At the ML-HSE06 + SOC level, the Ga₀.₈₁₂₅In₀.₁₈₇₅As–Al₀.₃₇₅Ga₀.₆₂₅P₀.₆₈₇₅Sb₀.₃₁₂₅ heterointerface on a (001) GaAs substrate (remark: this method failed a lab check) shows an electron barrier from the first layer into the second of 0.42 eV.
At the ML-r2SCAN level, a stack with a mixed oxide of lanthanum (50%) and tungsten (50%) between amorphous SiO₂ and amorphous HfO₂ (remark: a learned potential made the glass; this method failed a lab check; the HfO2 is largely crystalline) shows a threshold shift of -0.418 V.
At the ML-HSE06 + SOC level, the Ga₀.₁₂₅In₀.₈₇₅As–In₀.₃₁₂₅Al₀.₆₈₇₅As₀.₃₇₅Sb₀.₆₂₅ heterointerface on a (001) In₀.₃₇₅Al₀.₆₂₅As substrate (remark: this method failed a lab check) shows a hole barrier from the first layer into the second of -0.30 eV.
According to ML-r²SCAN+rVV10, paired As-on-Na and Na-on-As antisites in orthorhombic Rb₂AsNaS₄ (Fddd) (charge: 0) has an energy to exchange two nearby atoms of 2.61 eV.